Surrogate-model predictions

When the As-Na pair (As_Si–Naᵢ) in alpha-quartz silica (P3₂21) is calculated with ML-estimated HSE06, the binding energy (positive if they attract) (As_Si(0) + Na_i(+1) → As_Si–Na_i(+1)) is 0.32 eV.
When Fe on Al's site next to Ge on Al's site in α-Al2O3 (R-3c) is calculated with estimated HSE06, the binding energy (positive if they attract) (Fe_Al(-1) + Ge_Al(-1) → Fe_Al–Ge_Al(-2)) is -0.19 eV.
When migration of the Co interstitial in α-quartz germania (P3₁21) (triply positive) is calculated with ML-predicted r²SCAN, the migration barrier is 0.44 eV.
We ran surrogate HSE06 on the Cl-W pair (Cl_O–W_La) in rhombohedral LAO (R-3c) and found that its binding energy (positive if they attract) (between neutral defects) is 1.41 eV.
We ran ML-HSE06 on Zn on S's site next to a vacancy of S in zinc-blende ZnS (F-43m) (remark: shallow levels aren't counted) and found that its transition level above valence band (+2/0) is 1.84 eV.
When the I-Y pair (I_N–Y_Ga) in gallium nitride (GaN) is calculated with ML-estimated HSE06, the binding energy (positive if they attract) (I_N(0) + Y_Ga(0) → I_N–Y_Ga(0)) is 0.17 eV.
We ran ML-predicted HSE06 on the Be-Cu pair (Be_In–Cu_In) in bixbyite indium(III) oxide (Ia-3) (remark: shallow levels aren't counted) and found that its transition level above valence band (+2/+1) is 0.12 eV.
We ran ML-HSE06 on the Ca-I pair (Ca_Hf–I_O) in monoclinic hafnia (P2₁/c) and found that its binding energy (positive if they attract) (between neutral defects) is 5.4 eV.
We ran estimated HSE06 on the S-As pair (S_As–Asᵢ) in gallium arsenide (GaAs) and found that its binding energy (positive if they attract) (between neutral defects) is 1.43 eV.
When Hf migration by the interstitial mechanism in Y2O3 (Ia-3) (bixbyite, charge +2) is calculated with ML-r²SCAN, the migration barrier is 1.89 eV.
We ran surrogate r²SCAN on migration of the As interstitial in zinc telluride (ZnTe) (net charge 0) and found that its migration barrier is 0.39 eV.
We ran ML-predicted HSE06 on the B-Co pair (Bᵢ–Coᵢ) in hexagonal boron nitride and found that its binding energy (positive if they attract) (B_i(-1) + Co_i(+1) → B_i–Co_i(0)) is 3.69 eV.
We ran ML-HSE06 on migration of the As interstitial in zircon-type hafnium silicate (I4₁/amd) (net charge 0) and found that its migration barrier is 0.64 eV.
When the Se-Co pair (Se_Si–Coᵢ) in silicon (Si) is calculated with ML-HSE06 (remark: shallow levels aren't counted), the transition level above valence band (+1/0) is 1.02 eV.
When migration of the Ti interstitial in orthorhombic disilicon dinitride oxide (Cmc2₁) (net charge 0) is calculated with ML-estimated r²SCAN, the migration barrier is 0.86 eV.
When Ti on Si's site next to Zr on Si's site in β-Si3N4 (P63/m) is calculated with ML-HSE06, the binding energy (positive if they attract) (Ti_Si(-1) + Zr_Si(-2) → Ti_Si–Zr_Si(-3)) is -0.39 eV.